Estimated by a model fitted to DFT

Pnma Ir3Si4(100) on Pnma ZrPtGe(100); ML-predicted r2SCAN+rVV10; work of separation W_sep 4.1 J m⁻²